Cs2La2S3 [P-3m1] by ML-DFT-r2SCAN → formation enthalpy -1.9 eV per atom
ZnAlAsSe(010) surface [Pmn21], from the bulk band edges by ML-DFT-HSE06 → E_vac − E_VBM 5.7 eV
Ag3PdGaO4 [P4/nmm] by ML-DFT-r2SCAN → estimated E_gap 0.0 eV
NaSbO3/LaGaO3 heterostructure on NdGaO3(001) by an ML model of a dielectric-dependent hybrid + spin-orbit coupling (remark: this method failed a lab check) → ΔEc (LaGaO3 relative to NaSbO3) 3.0 eV
CaIn2P2 [P63/mmc], S on P's site by ML-DFT-HSE06 (remark: further charges may be stable) → charge-state transition level (0/−) referenced to the VBM 1.0 eV
Ca3TiGa2Pt2 [R3m] by ML-DFT-r2SCAN → plasma energy 2.8 eV
Mo(110) on LaGaO3(010) (orthorhombic perovskite structure) by ML-r2SCAN+rVV10 with HSE06 band edges → Ec − EF at the interface 2.1 eV
Zr6Bi2Ge [P-62m] by ML-DFT-r2SCAN → incompressibility 112 GPa
InGaAs (62.5% In)/GaAs heterostructure on InP(001) by ML-HSE06 + spin-orbit coupling (remark: this method failed a lab check) → ΔEv (In0.625Ga0.375As relative to GaAs) -0.1 eV
Lu2O(O2) [I41/amd], (001) surface by ML-DFT-r2SCAN → E_vac − E_VBM 5.3 eV
Fm-3m K2SiF6(111) on F-43m ZnTe(110) by ML-r2SCAN+rVV10 (remark: this method failed a lab check) → interfacial work of separation 0.1 J/m2
BaTiO3/Ba0.5Ca0.5TiO3 heterostructure on SrSnO3(001) by an ML model of a dielectric-dependent hybrid + spin-orbit coupling (remark: this method failed a lab check) → ΔEv (BaTiO3 relative to Ba0.5Ca0.5TiO3) 0.1 eV